Surrogate-model predictions for known or invented materials.

formula, space group, case, functional, remark, result
Cr2MnNZn, #123, -, ML-r2SCAN, -, resistivity ρ at 300 K 51 μΩ-cm
GaN, #186, substitutional Mg impurity at the Ga site, ML-r2SCAN with HSE06 band edges, further charges may be stable, (+/0) CTL above the VBM 0.01 eV
CuFe2In, #63, -, ML-r2SCAN, -, free-carrier plasma frequency 5.40 eV
α-Al (110) deposited on trigonal BaZnO2 (10-10), -, -, ML-r2SCAN+rVV10 with HSE06 band edges, this method failed a lab check, n-SBH 0.77 eV
Sc (0001)/Hf-terminated SrHfO3 (010), -, -, ML-r2SCAN+rVV10 with HSE06 band edges, -, n-SBH 1.13 eV
Mn2NiPd8, #12, (001) facet, ML-PBEsol, -, vacuum work function 4.86 eV
Co2Cu2Fe2PdPt, #115, -, ML-r2SCAN, -, ΔEf -0.10 eV per atom
melt-quenched amorphous B0.47Si0.25Mg0.17Al0.11O1.54, -, -, ML-r2SCAN+rVV10, a learned potential made the glass, E_form -2.78 eV per atom
CsHgSb, P63/mmc, (11-24) surface, ML-r2SCAN, -, ionization potential (IP) 3.53 eV
I4/mmm WSi2(001) on F-43m InAs(110), -, -, ML-r2SCAN+rVV10, this method failed a lab check, work of interfacial separation 1.47 J m-2
Y0.5Bi0.5ScO3/CaSnO3 on SrSnO3(001), -, -, an ML model of a dielectric-dependent hybrid + spin-orbit coupling, this method failed a lab check, electron barrier from Y0.5Bi0.5ScO3 into CaSnO3 -1.11 eV
Rb2CuHgCl6, I4/mmm, -, ML-r2SCAN+U+rVV10, -, me* 3.0 m_e
Fe4NbSb4Ti3, #215, (210) facet, ML-r2SCAN, -, vacuum work function 3.96 eV
Rh(111) on Ca-ended CaZrO3(010) (orthorhombic perovskite structure), -, -, ML-r2SCAN+rVV10, this method failed a lab check, work of separation (WoS) 1.33 J m-2
Si, #96, "(101) facet, from the bulk band edges", ML-r2SCAN, -, ionization potential (IP) 5.33 eV
KTaO3/LaScO3 on CaTiO3(001), -, -, an ML model of a dielectric-dependent hybrid + spin-orbit coupling, this method failed a lab check, hole barrier from KTaO3 into LaScO3 -0.42 eV